NbIr5 in Cmmm; ML-r²SCAN; plasma frequency ω_p: 5.6 eV
CaMgAu4 in C2/m; ML-r²SCAN; plasma frequency ω_p: 5.9 eV
Nb2CuSi2 in C2/m; ML-r²SCAN; plasma frequency ω_p: 2.7 eV
Hf2Zr13 in P-1; ML-r²SCAN; plasma frequency ω_p: 2.8 eV
La2Pd6Al in P-3m1; ML-r²SCAN; plasma frequency ω_p: 3.9 eV
Ge3Se5 in P-3m1; ML-r²SCAN; plasma frequency ω_p: 2.9 eV
YZnAs in P-6m2; ML-r²SCAN; plasma frequency ω_p: 2.1 eV
TlNi2In in Fm-3m; ML-r2SCAN+rVV10, from the Fermi surface; direction-averaged plasma frequency: 6.6 eV